Estimated by a model fitted to DFT

We ran ML-predicted HSE06 on Ti on Hf's site next to interstitial Co in monoclinic HfO2 (space group P21/c) (remark: shallow levels aren't counted) and found that its transition level ε(2−/−) measured from the VBM is 5.18 eV.